La2SnTe5 (Pbam) by ML-r2SCAN+rVV10 => E_form -1.25 eV/atom
amorphous 43.9In2O3·43.2MgO·12.9ZnO by ML-r2SCAN+rVV10 (remark: a learned potential made the glass) => Young modulus 112 GPa
BiRaS3 (P2_1/c), (10-1)-oriented surface by ML-r2SCAN+rVV10 => surface energy 0.46 J/m2
TaZn2N3 (Cmc2_1) by ML-HSE06 => E_form -0.59 eV/atom
Cd10Lu2Y3O20 (C2/c), cadmium–yttrium anti-site defect pair, charge: 0 by ML-r²SCAN => defect formation energy E_form of a closely spaced antisite pair 0.31 eV
Zr2HfN4 (P3m1), (01-11)-oriented surface by ML-r²SCAN => surface energy 1.53 J/m2
Al2GeF4 (Pnma), Se_{F}, optimal growth conditions for forming the defect by ML-r2SCAN with HSE06 band edges (remark: further charges may be stable) => formation energy for EF in the middle of the band gap 1.64 eV
amorphous Si75Y25 oxide by ML-r²SCAN (remark: a learned potential made the glass) => predicted band gap (tail states included) 4.77 eV
Fm-3m TiC(100) on I4122 CdAs2(110) by ML-r2SCAN+rVV10 (remark: this method failed a lab check) => work of separation per unit area 0.88 J/m2
Sr2DyNbO6 (P21/c), Zr on Dy's site by ML-DD-RSH-CAM (remark: further charges may be stable; 4f levels left out) => acceptor ionization energy (−/0) 5.80 eV
InRbK2As2 (Cmce), As_{i} by ML-r2SCAN+rVV10 with HSE06 band edges (remark: further charges may be stable) => (0/+) level relative to the valence band maximum 0.43 eV
Au2Ba2O3 (C2/m) by ML-r2SCANh (remark: without LO-TO splitting) => top zone-centre optical mode 640 cm-1
Zr3Sn2S8 (C2/m), Zr vacancy by ML-r2SCAN+rVV10 with HSE06 band edges (remark: further charges may be stable) => (0/+) level relative to the valence band maximum 0.05 eV
GeC (germanium carbide) (R3m), N_{Ge} by ML-r2SCAN with HSE06 band edges (remark: further charges may be stable) => acceptor ionization energy (−/0) 1.95 eV
Li5Ga2 (R-3m) by ML-r²SCAN => modulus of elasticity in shear 24.3 GPa
In0.3125Ga0.6875P/AlP on GaAs(001) by ML-HSE06 + spin-orbit coupling (remark: this method failed a lab check) => valence band offset Ev(In0.3125Ga0.6875P) − Ev(AlP) 0.48 eV